Rough figures, taken from calculations and perturbed at random.

For hexagonal Ti2AlC (0001)/4H SiC (0001)A (remark: this method failed a lab check: a barrier's change between two metals on one substrate), we find the approximate r2SCAN+rVV10 with HSE06 band edges hole Schottky barrier to be about 1.88 eV.
Within approximate r2SCAN+rVV10 with HSE06 band edges, the CBM of SnTe relative to CuInO2 for Fm-3m SnTe(100) on R-3m CuInO2(01-12) comes to -0.03 eV.
The approximate hybrid DFT (HSE06) prediction for the binding energy Eb (neutral defects, positive if bound) of the In_Hf–Li_i complex in monoclinic hafnia (#14) is 5.50 eV.
With approximate HSE06 + SOC, the CBM of Ge relative to Si0.3125Ge0.6875 for Si0.3125Ge0.6875/Ge on Si0.25Ge0.75(001) is -0.1 eV.
With approximate r2SCAN+rVV10 with HSE06 band edges, the electron Schottky barrier for tetragonal TaTe4 (100)/hexagonal CdS (11-20) (remark: this method failed a lab check: a barrier's change between two metals on one substrate) is about 0.3 eV.
The short answer is that the approximate hybrid DFT (HSE06) binding energy Eb (n-type limit, EF = Ec, positive if bound) for interstitial F next to interstitial F in InGaZnO4 (P2/m, an ordered alloy) (remark: F_i can rearrange into a lower defect) is about 0.3 eV.
The approximate r2SCAN+rVV10 with HSE06 band edges value of the VBM of Mo0.25W0.75S2 relative to BiOCl for a BiOCl/W0.75Mo0.25S2 van der Waals heterostructure (remark: this method failed a lab check: barrier for holes) is about 2.29 eV.
System: V_Al-mediated Ta_Al diffusion in fcc aluminum; functional: approximate DFT (r2SCAN); vacancy formation energy (Evf): 1.31 eV.
Approximate hybrid DFT (HSE06) puts the barrier to migration along the (0 0 1) plane for diffusion of interstitial F in rhombohedral LAO (q=+1) (remark: r2SCAN's barrier changed by +0.34 eV from the smaller supercell to the larger, so it may not be converged in the cell's size; At the highest saddle the closed shell isn't the lowest electronic state) at about 3.2 eV.
Approximate DFT (r2SCAN) puts the change in band offsets (germanium relative to silicon) for Sn in place of Ge or Si at the interface of Ge on Si(001) (1.69×10¹⁴ per cm²) at -0.02 eV.
Using approximate DFT (r2SCAN), we find that the relative energy of the most stable configuration found at 4.52 Å separation (q = +2, closest pair set to zero) for the O_P–Si_Ga complex in zinc-blende gallium phosphide is about 0.09 eV.
Evaluating the binding energy Eb (In_Zn^{+} + V_Zn^{0} → (In_Zn-V_Zn)^{+}, positive if bound) for the In_Zn–V_Zn complex in wurtzite zinc oxide with approximate PBE0 gives about 0.35 eV.
If you need the energy of segregation from the germanium interior to the interface for Te substituting for Ge or Si at the interface of Ge grown on Si0.25Ge0.75(001) (0.79×10¹⁴ per cm²) (remark: the alloy is an ordered stand-in), approximate DFT (r2SCAN) gives 0.0 eV.
Checked the approximate DFT (r2SCAN) solute energy relative to the main interface site (substituted for Al, second atomic layer on the In0.5Al0.5As side) for zinc substituted for aluminum or indium at the interface between In0.5Al0.5As and the InP(001) substrate (1.43×10¹⁴ per cm²) and got -0.02 eV.
The predicted energy to transfer the dopant from the Si0.5Ge0.5 interior to the interface for substitutional Zn on Ge or Si sites at the Si0.5Ge0.5/Si(001) interface (1.69×10¹⁴ per cm²) (remark: the alloy is an ordered stand-in), using approximate hybrid DFT (HSE06), is about 0.0 eV.
